Machine-learning estimates, not calculations

Formula & Functional & Remark & W$_{sep}$ [J m-2] \\
\hline
hexagonal Zn(0001) on a trigonal SrSb$_2$O$_6$(10-11) substrate & surrogate r2SCAN+rVV10 & this method failed a lab check: work of separation & 0.9 \\
fcc Pb(110) on a rhombohedral Ni$_3$C(01-12) substrate & surrogate r2SCAN+rVV10 & - & 2.49 \\
delafossite PtCoO$_2$(0001) on a rhombohedral Bi(01-12) substrate & surrogate r2SCAN+rVV10 & - & 3.48 \\
orthorhombic V$_6$Si$_5$(011) on a hexagonal Nb$_2$AlC(10-10) substrate & surrogate r2SCAN+rVV10 & - & 2.66 \\
trigonal Nd$_2$O$_2$Se(01-11) on a cubic Si(100) substrate & surrogate r2SCAN+rVV10 & - & 1.22 \\
hexagonal MoN(11-20) on a trigonal CaI$_2$(0001) substrate & surrogate r2SCAN+rVV10 & this method failed a lab check: work of separation & 0.47 \\
MoSi2-type TaNi$_2$(112) on a chalcopyrite CuAlTe$_2$(110) substrate & surrogate r2SCAN+rVV10 & this method failed a lab check: work of separation & 2.41 \\
L21 Co$_2$FeAl(100) on an α-Po(100) substrate & surrogate r2SCAN+rVV10 & - & 2.24 \\
cubic CoSi$_2$(111) on a rhombohedral NaScO$_2$(10-14) substrate & surrogate r2SCAN+rVV10 & this method failed a lab check: work of separation & 1.01 \\
hexagonal Co(0001) on a trigonal La$_2$O$_2$S(01-11) substrate & surrogate r2SCAN+rVV10 & this method failed a lab check: work of separation & 1.25 \\
hexagonal Ta$_3$AlC$_2$(0001) on an orthorhombic YGe$_3$(010) substrate & surrogate r2SCAN+rVV10 & - & 4.48 \\
P-62m CaAgP(10-10) on Fm-3m BaTe(100) & surrogate r2SCAN+rVV10 & - & 0.81 \\
cubic HfN(100) on a tetragonal Ta$_4$N$_5$(001) substrate & surrogate r2SCAN+rVV10 & - & 4.6 \\
A15 Nb$_3$Te(110) on an orthorhombic Gd$_3$NbO$_7$(100) substrate & surrogate r2SCAN+rVV10 & this method failed a lab check: work of separation & 2.65 \\
Cmcm NiB(110) on P4/mmm TaRu(101) & surrogate r2SCAN+rVV10 & - & 4.53 \\
half-Heusler NdPdBi(110) on a cubic PbTe(110) substrate & surrogate r2SCAN+rVV10 & - & 1.41 \\
tetragonal InGaP$_2$(100) [zincblende (110)] on a tetragonal CuInS$_2$(101) substrate & surrogate r2SCAN+rVV10 & - & 0.84 \\
R-3m MoB2(10-14) on Pm-3m PrB6(111) & surrogate r2SCAN+rVV10 & - & 2.31 \\
B2 TiRe(110) on a fluorite-type HgF$_2$(110) substrate & surrogate r2SCAN+rVV10 & this method failed a lab check: work of separation & 4.25 \\
cubic ZnS(111)B on a cubic ScN(100) substrate & surrogate r2SCAN+rVV10 & - & 0.92 \\
R-3 Mo3Te4(01-12) on Pm-3m LaPb3(100) & surrogate r2SCAN+rVV10 & - & 1.01 \\
monoclinic Cu$_2$SiSe$_3$(010) on a cubic LuNiSb(110) substrate & surrogate r2SCAN+rVV10 & - & 1.57 \\
tetragonal Ta$_2$B(211) on a hexagonal GaN(10-10) substrate & surrogate r2SCAN+rVV10 & this method failed a lab check: work of separation & 2.87 \\
tetragonal CuAl$_2$(110) on an anti-ThCr2Si2-type La$_2$BiO$_2$(103) substrate & surrogate r2SCAN+rVV10 & - & 1.48 \\
Fm-3m Pt(111) on R32 Ni3Se2(10-11) & surrogate r2SCAN+rVV10 & - & 2.28 \\
cubic MgAu(111) on a L21 Co$_2$MnAl(111) substrate & surrogate r2SCAN+rVV10 & - & 2.85 \\
P6/mmm TiB2(0001) on P63/mmc Mg(10-10) & surrogate r2SCAN+rVV10 & - & 3.68 \\
tetragonal TaO$_2$(100) on a hexagonal Ni$_3$N(0001) substrate & surrogate r2SCAN+rVV10 & - & 2.08 \\
Imm2 Cu2GeTe3(121) on P63/mmc Ti2AlC(0001) & surrogate r2SCAN+rVV10 & - & 3.24 \\
P63/mmc Ti2GaN(0001) on I4/mcm Hf2Si(211) & surrogate r2SCAN+rVV10 & - & 4.31 \\
P42/mnm IrO2(110) on I41/amd Mo2N(001) & surrogate r2SCAN+rVV10 & - & 3.58 \\
tetragonal CuAl$_2$(101) on a fcc Au(100) substrate & surrogate r2SCAN+rVV10 & - & 2.9 \\